Neither calculated nor measured, every value below is a machine-learned model's estimate of what the named method would find. Some random noise has been added.

Turning to Au(001) on MnP-structured IrSi(011) with B impurities at 1.4e15 cm⁻² where the two meet (remark: this method has passed no lab check, and failed one on pairs that react), the ML-estimated r2SCAN+rVV10 relaxed separation work amounts to about 2.0 J/m2.
Using ML-estimated DFT-HSE06, we find that the binding energy of the complex for neutral defects (energy released on pairing) for Au_i-P_N in β-Si3N4 (P6_3/m) is about 1.23 eV.
For substitutional Au complexed with substitutional Zr in Si, ML-estimated DFT-HSE06 gives the binding energy (positive if they attract) (between neutral defects) as 1.46 eV.
The ML-estimated DFT-HSE06 number for the pair binding energy (neutral pair from neutral constituents, > 0 is attractive) of the (Bi_O + Re_Hf) complex in m-hafnia is 2.3 eV.
Here the segregation energy (final minus initial energy as the dopant leaves the semiconductor interior for the best interface site) for substitutional Be on the Ge site at the plane of contact between YSi (CrB type) and Ge(110) (remark: an idealized interface) is given by ML-estimated DFT-r2SCAN as -1.1 eV.
